Properties predicted by machine learning for known or invented materials.

Pt₄Ag₂Au₅ (space group P-1, #2)
functional: ML-DFT-r2SCAN
formation energy: -0.01 eV/atom

Pd₇AuGe (space group Imm2, #44)
functional: ML-DFT-r2SCAN
formation energy: -0.18 eV/atom

Sr2NiIrSi2 (space group P-4m2)
functional: ML-r2SCAN+rVV10
formation energy: -0.66 eV/atom

Y4In3Ge (space group Pmm2)
functional: ML-DFT-r2SCAN
formation energy: -0.70 eV/atom

C9H3N3 (space group C2/c)
functional: ML-r2SCAN+rVV10
formation energy: 0.21 eV/atom

Tl₂₄CaFe₇Br₄₀ (space group I-4m2, #119)
functional: ML-HSEsol
formation energy: -0.89 eV/atom

MnAl2Cl8 (space group C2/c)
functional: ML-r2SCAN+U+rVV10
formation energy: -1.69 eV/atom

La₃Y₂AlO₉ (space group C2/c, #15)
functional: ML-SCAN
formation energy: -3.71 eV/atom

SrSc₇Cu₃MnO₁₆ (space group P-1, #2)
functional: ML-DFT-r2SCAN
formation energy: -3.00 eV/atom

Sr₂Ge₂Te₃ (space group I-43m, #217)
functional: ML-DFT-r2SCAN
formation energy: -1.00 eV/atom

Cs₃LiMo₆Se₈ (space group P-1, #2)
functional: ML-DFT-r2SCAN
formation energy: -0.96 eV/atom

Mn4ZnGaC2 (space group P-6m2)
functional: ML-DFT-r2SCAN
formation energy: -0.09 eV/atom